monolayer InSe in contact with Zn(0001) was studied in ML-r²SCAN+rVV10 with HSE06 band edges (remark: this method failed a lab check), where its electron barrier equals 0.2 eV.
Within ML-r²SCAN+rVV10, amorphous Ta96Hf4 oxide (remark: a learned potential made the glass) is found to have a Young's modulus of 94 GPa.
monolayer Bi2Te3 in contact with Ag(110) was studied in ML-r²SCAN+rVV10 with HSE06 band edges (remark: this method failed a lab check), where its electron barrier equals -0.8 eV.
MgZr2Zn6In6Ga3 in P-3m1 was studied in ML-r2SCAN, where its plasma frequency equals 4.6 eV.